These notes report only estimates from a machine-learned model of what the named methods would give, not calculations or measurements. Some random noise has been added.

Within ML-predicted HSE06, the complex binding energy (sum of the two neutral formation energies minus that of the neutral pair) for the N interstitial in the first coordination shell of the W-on-Si substitution in SiC (P63mc) comes to 2.1 eV.
The value we adopt for the ML-predicted HSE06 pair stabilization energy (energy saved by combining two neutral defects into a neutral complex) of the Pt interstitial in the first coordination shell of Ga at a site normally held by Al in α-Al2O3 is 1.7 eV.
Within the ML-predicted r2SCAN approximation, the relaxed work of adhesion for the Nb(110)/Ru-ended RuSi(111) (caesium chloride structure) boundary decorated with 12.8 Cl atoms per square nanometre (remark: not checked against measurements) takes the value 0.5 J/m².
In the case of a complex of one vacancy and four Be on adjoining lattice sites in silicon, the total binding energy (neutral cluster relative to all its separate neutral parts, positive if bound) from ML-predicted HSE06 is 6.1 eV.
